Surrogate-model predictions

diamond, Mg on C's site next to interstitial F
functional: surrogate HSE06
fixed-charge binding energy (q = -3): -1.09 eV

wurtzite GaN, Sn at a site normally held by Ga and the F_i defect on neighbouring sites
functional: ML-estimated HSE06
E_B (neutral): 3.14 eV